Estimated by a model fitted to DFT

{"compound": "β-Si3N4", "space_group": "P63/m", "system": "C on N's site next to C on Si's site", "method": "ML-estimated DFT-HSE06", "E_bind (neutral pair from neutral constituents, energy cost of separating the pair) [eV]": 1.45}
{"compound": "monoclinic HfO2", "space_group": "P21/c", "system": "In on Hf's site next to interstitial C", "method": "estimated DFT-HSE06", "E_bind (In_Hf^{1-} + C_i^{4+} -> (In_Hf–C_i)^{3+}, energy cost of separating the pair) [eV]": 1.46}
{"compound": "zircon-type ZrSiO4", "system": "Al-for-Si substitution next to an Y-for-Zr substitution", "method": "ML-predicted DFT-HSE06", "remark": "shallow levels aren't counted", "trap level E_t − E_v (0/1+) [eV]": 0.2}
{"compound": "β-Ga2O3", "system": "diffusion of the Te_O-V_O complex, q = 0", "method": "surrogate DFT-r2SCAN", "migration barrier [eV]": 3.59}
{"compound": "diamond cubic Si", "space_group": "Fd-3m", "system": "Ag on Si's site next to interstitial Si", "method": "ML-DFT-HSE06", "E_bind (Ag_Si^{0} + Si_i^{1+} -> (Ag_Si–Si_i)^{1+}, energy cost of separating the pair) [eV]": 3.14}
{"compound": "gallium arsenide GaAs", "system": "S_i migration, q = +2", "method": "ML-predicted DFT-r2SCAN", "migration barrier [eV]": 1.12}
{"compound": "gallium nitride GaN", "system": "As-for-Ga substitution next to a Ge-for-Ga substitution", "method": "ML-estimated DFT-HSE06", "E_bind (As_Ga^{2+} + Ge_Ga^{1+} -> (As_Ga–Ge_Ga)^{3+}, energy cost of separating the pair) [eV]": -0.94}
{"compound": "magnesium oxide MgO", "system": "Ba-for-Mg substitution next to a N-for-O substitution", "method": "surrogate DFT-HSE06", "E_bind (Ba_Mg^{2+} + N_O^{1+} -> (Ba_Mg–N_O)^{3+}, energy cost of separating the pair) [eV]": 1.63}
{"compound": "fluorite-type CaF2", "system": "diffusion of the Te_F-V_F complex, q = 0", "method": "ML-predicted DFT-r2SCAN", "migration barrier [eV]": 2.56}
{"compound": "cubic Y2O3", "space_group": "Ia-3", "system": "Nb-for-Y substitution next to a Si-for-O substitution", "method": "estimated DFT-HSE06", "E_bind (Nb_Y^{2+} + Si_O^{2+} -> (Nb_Y–Si_O)^{4+}, energy cost of separating the pair) [eV]": 0.16}
{"compound": "rocksalt TaC", "system": "diffusion of the Be_Ta-V_Ta complex", "method": "ML-predicted DFT-r2SCAN", "migration barrier [eV]": 4.19}
{"compound": "zincblende ZnS", "system": "Y-for-Zn substitution next to the S vacancy", "method": "ML-predicted DFT-HSE06", "E_bind (Y_Zn^{1+} + V_S^{2-} -> (Y_Zn–V_S)^{1-}, energy cost of separating the pair) [eV]": 2.18}
{"compound": "hexagonal La2O3", "system": "Be-for-La substitution next to a N-for-O substitution", "method": "ML-DFT-HSE06", "remark": "shallow levels aren't counted", "trap level E_t − E_v (1-/1+) [eV]": 2.49}
{"compound": "sapphire (Al2O3)", "system": "Li-for-Al substitution next to a Ti-for-Al substitution", "method": "surrogate DFT-HSE06", "remark": "shallow levels aren't counted", "trap level E_t − E_v (1-/0) [eV]": 1.02}
{"compound": "argutite (GeO2)", "system": "C-for-O substitution next to a Si-for-Ge substitution", "method": "surrogate DFT-HSE06", "remark": "shallow levels aren't counted", "trap level E_t − E_v (2-/1-) [eV]": 3.25}
{"compound": "InGaZnO4", "space_group": "P2/m", "system": "Ag on Ga's site next to interstitial O, an ordered alloy", "method": "ML-predicted DFT-HSE06", "E_bind (Ag_Ga^{1+} + O_i^{1+} -> (Ag_Ga–O_i)^{2+}, energy cost of separating the pair) [eV]": 0.27}
{"compound": "ordered Hf0.5Zr0.5O2", "space_group": "Pc", "system": "Ta-for-Hf substitution next to a W-for-Hf substitution, an ordered alloy", "method": "estimated DFT-HSE06", "E_bind (Fermi energy at the conduction band edge, energy cost of separating the pair) [eV]": -0.92}
{"compound": "bixbyite In2O3", "system": "Cd-for-In substitution next to a Ti-for-In substitution", "method": "estimated DFT-HSE06", "E_bind (neutral pair from neutral constituents, energy cost of separating the pair) [eV]": 2.43}
{"compound": "2H-WS2", "system": "P-for-S substitution next to the W vacancy", "method": "ML-estimated DFT-HSE06", "E_bind (P_S^{1-} + V_W^{2-} -> (P_S–V_W)^{3-}, energy cost of separating the pair) [eV]": -0.14}
{"compound": "quartz (SiO2)", "space_group": "P3_221", "system": "P-for-Si substitution next to a Sc-for-Si substitution", "method": "ML-estimated DFT-HSE06", "E_bind (P_Si^{1+} + Sc_Si^{1-} -> (P_Si–Sc_Si)^{0}, energy cost of separating the pair) [eV]": 1.51}
{"compound": "rhombohedral AlLaO3", "system": "Re-for-Al substitution next to an interstitial N atom", "method": "ML-DFT-HSE06", "remark": "shallow levels aren't counted", "trap level E_t − E_v (2+/3+) [eV]": 2.14}
{"compound": "tetragonal TiSrO3", "space_group": "I4/mcm", "system": "Ta-for-Ti substitution next to an interstitial C atom", "method": "ML-DFT-HSE06", "remark": "shallow levels aren't counted", "trap depth E_c − E_t (1-/0) [eV]": 0.19}
{"compound": "molybdenite (MoS2)", "space_group": "P6_3/mmc", "system": "Al-for-Mo substitution next to a La-for-Mo substitution", "method": "ML-DFT-HSE06", "E_bind (Al_Mo^{1-} + La_Mo^{1+} -> (Al_Mo–La_Mo)^{0}, energy cost of separating the pair) [eV]": 1.33}
{"compound": "2H-WSe2", "space_group": "P6_3/mmc", "system": "Sr-for-W substitution next to an interstitial Na atom", "method": "estimated DFT-HSE06", "E_bind (neutral pair from neutral constituents, energy cost of separating the pair) [eV]": 1.63}